Estimated by a model fitted to DFT

With estimated r2SCAN+rVV10, we obtain for TaN-terminated ε-Fe2N-structured Ta2N (−12−11) with a Pt3Sn (111) overlayer (remark: this method has passed no lab check, and failed one on pairs that react) a work of separation (WoS) of 3.87 J m-2.

With estimated r2SCAN+rVV10, we obtain for the orthorhombic RuB2 (110)/rhombohedral NaHF2 (01-12) interface (remark: this method failed a lab check: work of separation) a work of interfacial separation of 0.69 J m-2.

With estimated r2SCAN+rVV10, we obtain for the tetragonal Pa (101)/monoclinic NbSb2 (001) interface a work of interfacial separation of 3.31 J m-2.

With estimated r2SCAN+rVV10, we obtain for δ-MoN-structured MoN (10−10) with a Fe (110) overlayer (remark: this method has passed no lab check, and failed one on pairs that react) a work of separation (WoS) of 3.49 J m-2.

Calculations on Mo-terminated CuAl2-structured Mo2B (001) with a Bi (0001) overlayer with estimated r2SCAN+rVV10 (remark: this method has passed no lab check, and failed one on pairs that react) yield a work of separation (WoS) of 2.35 J m-2.

Calculations on the cubic HoTl (111)/hexagonal WS2 (0001) interface with estimated r2SCAN+rVV10 (remark: this method failed a lab check: work of separation) yield a work of interfacial separation of 1.23 J m-2.

With estimated r2SCAN+rVV10, we obtain for the hexagonal Ru (10-10)/hexagonal NdGa2 (10-11) interface a work of interfacial separation of 4.02 J m-2.

With estimated r2SCAN+rVV10, we obtain for the monoclinic TiS3 (10-1)/orthorhombic La3TaO7 (001) interface a work of interfacial separation of 0.76 J m-2.

Calculations on the W (100) (Im-3m)/rhombohedral RbSmSe2 (10-14) interface with estimated r2SCAN+rVV10 (remark: this method failed a lab check: work of separation) yield a work of interfacial separation of 1.81 J m-2.

Calculations on the hexagonal K3Bi (0001)/rhombohedral Bi2Te2S (0001) interface with estimated r2SCAN+rVV10 yield a work of interfacial separation of 0.42 J m-2.

With estimated r2SCAN+rVV10, we obtain for Pd(001) on ScPO4(100) (zircon structure) (remark: this method failed a lab check: a work of adhesion's change between two substrates) a work of separation (WoS) of 0.82 J m-2.

With estimated r2SCAN+rVV10, we obtain for the tetragonal Ba2HfS4 (110)/rhombohedral KErS2 (0001) interface a work of interfacial separation of 0.26 J m-2.

Calculations on the cubic Al (110)/triclinic CaGe2O5 (100) interface with estimated r2SCAN+rVV10 (remark: this method failed a lab check: work of separation) yield a work of interfacial separation of 1.86 J m-2.

Calculations on the cubic CoAl (110)/cubic Al (100) interface with estimated r2SCAN+rVV10 yield a work of interfacial separation of 3.41 J m-2.

Calculations on the tetragonal Ba2Nb5O9 (001)/tetragonal MgGeAs2 (110) interface with estimated r2SCAN+rVV10 (remark: this method failed a lab check: work of separation) yield a work of interfacial separation of 1.07 J m-2.

Calculations on the hexagonal TiB2 (0001)/cubic CuS2 (110) interface with estimated r2SCAN+rVV10 yield a work of interfacial separation of 5.19 J m-2.